Surrogate-model predictions

## BN [F-43m], Mg_B-Ta_B pair
surrogate HSE06 results
binding energy with the Fermi level at the valence band's top: 0.95 eV

## monoclinic ZrO2, tantalum at a zirconium site next to an extra, interstitial manganese atom
ML-HSE06 results
reaction energy gain for Ta_Zr(0) + Mn_i(-1) → Ta_Zr–Mn_i(-1): 0.35 eV

## zinc-blende SiGe, B substituting for Si and Fe at an interstitial site on neighbouring sites, an ordered alloy
ML-HSE06 results
binding energy (positive if they attract) (between neutral defects): 1.04 eV

## monoclinic HfO2, first-neighbour pair formed by C substituting for O and substitutional Li on the Hf site
ML-predicted HSE06 results
reaction energy gain for C_O(+3) + Li_Hf(-3) → C_O–Li_Hf(0): 3.84 eV

## tungstenite (WS2) [P63/mmc], single Cu atom replacing W immediately neighbouring the W vacancy
ML-HSE06 results
binding energy (positive if they attract) (Cu_W(0) + v_W(0) → Cu_W–v_W(0)): 1.47 eV

## Si2N2O [Cmc21], nearest-neighbor pair of a H_i interstitial and Sr replacing a Si atom
ML-HSE06 results
binding energy of the -1 complex: 3.07 eV

## rutile SnO2, 1NN complex of substitutional Sb on the Sn site with the C_i defect
ML-estimated HSE06 results
binding energy (Fermi level at mid-gap): -1.08 eV

## wurtzite AlN [P63mc], first-neighbour pair formed by one B atom in place of a host Al atom and an interstitial O atom
surrogate HSE06 results
E_B (neutral): 0.98 eV

## θ-Al2O3, P on Al's site next to W on Al's site
estimated HSE06 results
energy gain upon P_Al(+2) + W_Al(+3) → P_Al–W_Al(+5): -2.4 eV

## zinc-blende InP [F-43m], Mg atom occupying an In site beside an As atom occupying a P site
ML-HSE06 results
neutral complex dissociation energy: 0.18 eV

## wurtzite GaN, one Ga atom in an interstitial position paired with substitutional Y on the Ga site at nearest-neighbour distance
ML-predicted HSE06 results
binding energy with pair and constituents neutral: 0.36 eV

## 3C-SiC [F-43m], nearest-neighbor pair of a hydrogen atom at an interstitial site and a Se_Si substitution
ML-estimated HSE06 results
charge-neutral pair binding energy: 1.88 eV